Estimated by a model fitted to DFT

| formula | space group | case | method | remark | result |
|---|---|---|---|---|---|
| 4H-SiC | - | Lu_Si-O_i complex | ML-estimated HSE06 | shallow levels aren't counted | thermodynamic charge transition level (0/-1) from the valence band 1.21 eV |
| low quartz (SiO2) | - | one Fe atom in place of a host Si atom paired with substitutional As on the O site at nearest-neighbour distance | surrogate HSE06 | shallow levels aren't counted | location of ε(+2/+1) above the valence band edge 1.04 eV |
| monoclinic HfO2 | P21/c | Mo on the Hf site next to a vacancy on the Hf site | estimated HSE06 | shallow levels aren't counted | transition level above valence band (-3/-4) 4.36 eV |
| monoclinic ZrO2 | - | Zr interstitial with the Cd_Zr substitutional defect as its nearest neighbour | ML-predicted HSE06 | shallow levels aren't counted | position of the +3/+2 level above the VBM 0.22 eV |
| θ-Al2O3 | - | nearest-neighbour pair of C at a site normally held by Al and the Na interstitial | surrogate HSE06 | shallow levels aren't counted | ε(0/-1) above the valence band maximum 5.36 eV |